Output of a DFT surrogate (not simulated directly).

Compound & Space group & Theory & Phonon free energy at 1000 K [meV per atom] \\
\hline
orthorhombic calcium chromate (CaCrO$_4$) & Cmcm & ML-r2SCAN+U & -213 \\